Estimated by a model fitted to DFT

formula, functional, remark, work of separation [J/m²]
film of cubic TiC(100) on cubic TbHg(110), ML-r²SCAN+rVV10, -, 2.39
film of orthorhombic BaMgF₄(010) on rock-salt KF(100), ML-r²SCAN+rVV10, -, 0.35
film of tetragonal TaP(001) on orthorhombic BaSiO₃(001), ML-r²SCAN+rVV10, this method failed a lab check: work of separation, 1.48
film of fcc Th(111) on hexagonal TaSi₂(0001), ML-r²SCAN+rVV10, -, 3.24